{"formula": "AuIn2–4H-SiC(000-1) interface", "xc": "ML-r2SCAN with HSE06 band edges", "remark": "this method failed a lab check", "φ_Bn [eV]": 2.3}
{"formula": "Sc3RuC4–GaN(0001) interface", "xc": "ML-r2SCAN with HSE06 band edges", "remark": "this method failed a lab check", "φ_Bn [eV]": 0.9}